Estimated by a model fitted to DFT

crystal  functional  remark  work of separation per unit area [J/m2]
Mg₂Ge(111) on RbHoS₂(0001)  estimated r2SCAN+rVV10  -  0.23
ZnSnF₆(011̄2) on cubic C(110)  estimated r2SCAN+rVV10  -  0.5
Mo₂N(001) on Ca(110)  estimated r2SCAN+rVV10  -  1.81
Fm-3m TaC(100) on Cc Ga2S3(010)  estimated r2SCAN+rVV10  this method failed a lab check: work of separation  0.79